Estimates, from a fitted model

Columns: ML-estimated elastic stiffness constant C12 [GPa]; ML-estimated total thermal conductivity [W/(m K)]; ML-estimated highest phonon frequency [cm⁻¹]; ML-estimated Young's modulus E [GPa]; ML-estimated melting point T_m [K]
Mo$_3$Sb$_{6.1}$Te$_{0.9}$ (Im$\bar{3}$m), 76 3.8 271 150 1494
Ti0.81V0.19, 90 14 276 90 1584
MgSnF$_6$, 7.1 6.3 631 60 1222
TaTeP, 37 7.0 409 100 1635
GeBe$_2$Sn$_2$O$_6$, 52 3.9 973 90 1248
CeC, 51 11 655 100 2133
Mn$_{2.13}$Co$_{0.3}$Fe$_{0.47}$Ca$_{0.12}$Al$_{1.98}$Si$_3$O$_{12}$ (Ia$\bar{3}$d), 110 4.5 1010 230 1709
Al0.8Fe0.04Co6.28W0.88, 170 20 308 270 1550
Cs$_2$AgScCl$_6$, 19 0.53 322 33 943
ordered Cs$_{0.5}$Rb$_{0.5}$Cl, 7.9 0.9 125 22 895
In$_{1.4}$B$_{0.6}$S$_3$, 29 1.2 889 47 1113
LiBr$_{0.95}$I$_{0.05}$, 18 1.2 183 38 795
Nd0.25Dy0.75, 26 9 127 53 1430
SrGa$_3$, 30 16 217 80 1051
Ta$_{0.6}$Mo$_{0.4}$, 170 69 237 200 2815
HoNi₂B₂Ru₀.₈Ga₀.₂, 120 17 642 240 1786
KLiMoO4, 25 2.0 925 35 1036
Bi$_7$Mo$_3$, 46 2.8 187 67 1012
Sr(AsO3)2, 120 7.3 753 160 1532
Mg0.982Al0.018O2H2, 42 15 3947 90 1028
V$_{0.78}$Nb$_{0.22}$, 130 15 313 110 1958
LiBrO$_3$, 19 1.4 823 48 567
CaAu, 41 58 150 51 1319
Ba2ZrAl4SiO12, 77 2.0 1014 150 1976
Nd$_2$BiAs$_3$O$_{12}$, 80 2.1 846 120 1468
Rb0.95K0.05MnSb, 9 2.6 218 34 1123
YFe, 47 11 217 90 1405
KCaF$_3$, 23 4.4 376 70 1409
Al0.16Ga0.64Mn6.32W0.88 (Pm-3m), 80 6.5 321 210 1537
Cs$_2$ErBr$_5$, 8 0.49 188 17 1024
CaBi$_2$As$_2$F$_{18}$, 16 0.77 717 36 613
Tb$_2$Ga$_7$, 48 28 226 100 1159